Estimated by a model fitted to DFT

face-centered cubic Pt(100)/hexagonal Mg(101̄0) interface by estimated r2SCAN+rVV10 => interfacial work of separation 4.55 J m-2
NaCl-type ThP(100)/D03-ordered Fe₃Al(100) interface by estimated r2SCAN+rVV10 => interfacial work of separation 3.03 J m-2
face-centered cubic Ag(111)/cubic V₃Ge(111) interface by estimated r2SCAN+rVV10 => interfacial work of separation 2.51 J m-2
orthorhombic Cr₃C₂(001)/orthorhombic PdSi(111) interface by estimated r2SCAN+rVV10 => interfacial work of separation 3.89 J m-2
monoclinic HgCdO₂(100)/cubic PbTe(111) interface by estimated r2SCAN+rVV10 => interfacial work of separation 0.48 J m-2
C15 PrPt₂(111)/face-centered cubic Au(111) interface by estimated r2SCAN+rVV10 => interfacial work of separation 2.84 J m-2
orthorhombic MoP₂(010)/orthorhombic Zr₃AlN(001) interface by estimated r2SCAN+rVV10 => interfacial work of separation 2.64 J m-2
tetragonal WB(112)/orthorhombic PtGe₂(110) interface by estimated r2SCAN+rVV10 => interfacial work of separation 2.19 J m-2
hexagonal LiPd(101̄0)/CuAu-type NbIr(110) interface by estimated r2SCAN+rVV10 => interfacial work of separation 4.05 J m-2
AlB2-type ThNi₂(0001)/NaCl-type NaH(100) interface by estimated r2SCAN+rVV10 (remark: this method failed a lab check: work of separation) => interfacial work of separation 1.22 J m-2
cubic RbH(100)/orthorhombic CaTiO₃(010) interface by estimated r2SCAN+rVV10 => interfacial work of separation 0.73 J m-2
CuAu-type NbIr(100)/cubic MgSe(100) interface by estimated r2SCAN+rVV10 (remark: this method failed a lab check: work of separation) => interfacial work of separation 2.04 J m-2
tetragonal PtS(100)/rhombohedral RbTmS₂(0001) interface by estimated r2SCAN+rVV10 => interfacial work of separation 0.78 J m-2
cubic Mo₃Si(111)/rhombohedral NaYS₂(0001) interface by estimated r2SCAN+rVV10 (remark: this method failed a lab check: work of separation) => interfacial work of separation 1.16 J m-2
orthorhombic ScSi(010)/cubic BaO(100) interface by estimated r2SCAN+rVV10 (remark: this method failed a lab check: work of separation) => interfacial work of separation 1.18 J m-2
I4/mmm In(110) on P-3m1 Tm2O2S(01-11) by estimated r2SCAN+rVV10 (remark: this method failed a lab check: work of separation) => interfacial work of separation 0.77 J m-2
D03-ordered Fe₃Al(110)/cubic Co₂MnGa(110) interface by estimated r2SCAN+rVV10 => interfacial work of separation 5.32 J m-2
orthorhombic ScGe₂(010)/tetragonal Ir₃Si(101) interface by estimated r2SCAN+rVV10 => interfacial work of separation 3.77 J m-2
I-4 ZnGa2Se4(100) on Pa-3 RuS2(100) by estimated r2SCAN+rVV10 => interfacial work of separation 0.65 J m-2
trigonal Sc₂C(011̄1)/cubic ScPtSb(100) interface by estimated r2SCAN+rVV10 (remark: this method failed a lab check: work of separation) => interfacial work of separation 2.02 J m-2
TiSi₂(010) [Fddd]/cubic YZn(110) interface by estimated r2SCAN+rVV10 => interfacial work of separation 2.59 J m-2
orthorhombic LaYO₃(001)/monoclinic As₂Se₃(010) interface by estimated r2SCAN+rVV10 => interfacial work of separation 0.63 J m-2
SrMoO₄(112)–K(110) interface by estimated r2SCAN+rVV10 (remark: this method failed a lab check: a work of adhesion's change between two substrates) => interfacial work of separation 0.64 J m-2
orthorhombic Ag₃Sn(001)/trigonal Ti₂O(101̄0) interface by estimated r2SCAN+rVV10 => interfacial work of separation 3.47 J m-2
trigonal CaMg₂Bi₂(101̄1)/TiO₂(100) [P4₂/mnm] interface by estimated r2SCAN+rVV10 => interfacial work of separation 0.84 J m-2
F-43m Li2AgSb(100) on Pnma BaCl2(100) by estimated r2SCAN+rVV10 => interfacial work of separation 0.69 J m-2
P42/mnm V8N(110) on P4/mmm CoPt(001) by estimated r2SCAN+rVV10 => interfacial work of separation 5.08 J m-2
cubic Co₂MnSi(110)/cubic Ge(110) interface by estimated r2SCAN+rVV10 (remark: this method failed a lab check: work of separation) => interfacial work of separation 3.02 J m-2
413 MAX phase AlTi₄N₃(0001)/hexagonal FeSn(101̄0) interface by estimated r2SCAN+rVV10 => interfacial work of separation 3.51 J m-2
orthorhombic Sb₂Se₃(100)/cubic CuBr(100) interface by estimated r2SCAN+rVV10 => interfacial work of separation 0.39 J m-2
hexagonal WN(101̄0)/cubic CoSi(100) interface by estimated r2SCAN+rVV10 => interfacial work of separation 1.51 J m-2
tetragonal Mo₅Si₃(101)/tetragonal FePd(101) interface by estimated r2SCAN+rVV10 => interfacial work of separation 3.93 J m-2